Estimates, from a fitted model

For each compound: ML-estimated melting temperature T_m [K]; ML-estimated bulk modulus B [GPa]; ML-estimated energy of formation [eV/atom]; ML-estimated thermal conductivity λ [W/(cm K)]; ML-estimated Debye characteristic temperature [K]
YbSc2 1278, 37, -0.06, 0.062, 210
TiTa5 2525, 180, -0.01, 0.242, 254
PTiTe3 1000, 34, -0.50, 0.0133, 199
Na2Te2O7 1108, 73, -1.44, 0.0299, 401
Rb5Te3 1030, 16, -1.13, 0.0081, 133
Cd2Si 854, 63, 0.02, 0.074, 273
CuSb(PSe3)2 738, 30, -0.19, 0.0151, 176
SrRb3F5 1176, 31, -3.31, 0.0141, 238
Na3Zr3Ag6Hg2 956, 68, -0.13, 0.179, 197
MgGeRh2 1754, 180, -0.71, 0.53, 378
Pr3CI5 1218, 25, -1.45, 0.0080, 147
Ho26Mg9Ru8 1140, 61, -0.29, 0.0236, 211
NI3 306, 8, 0.35, 0.0111, 102
ZrCu2 1314, 120, -0.17, 0.218, 307
Li2CS3 690, 18, -0.74, 0.0237, 267
CsCoTe2 1031, 25, -0.57, 0.0158, 154
V3Lu 1583, 100, 0.01, 0.090, 239
Yb2Se 1752, 48, -1.49, 0.0234, 195
Fe3MoN4 1677, 180, -0.25, 0.172, 461
antimony(V) fluoride [P63/mmc, no. 194] 350, 13, -2.26, 0.0240, 222
calcium chloride iodide 1030, 16, -2.30, 0.0163, 167
Tb3Ti3Be12Cr 1594, 100, -0.16, 0.129, 499
HoS0.99O0.01 2554, 100, -2.27, 0.317, 264
Tl12Ga2Ag2Sn3O13 861, 30, -1.00, 0.0076, 156
Sb2S5 [Pnma] 690, 19, -0.20, 0.0169, 211
In2Rh3Te2 1273, 90, -0.45, 0.114, 236
Rb2HfH6 [Fm-3m, no. 225] 1017, 22, -0.40, 0.0238, 249
ZnGe 527, 66, 0.01, 0.285, 308
BaClBr 1115, 32, -2.83, 0.0105, 197
Sc2Cu 1184, 74, -0.23, 0.120, 317
Bi3Sn4 [C2/m, no. 12] 496, 41, -0.03, 0.120, 149
elemental fluorine 78.0, 4.0, -0.22, 0.0233, 157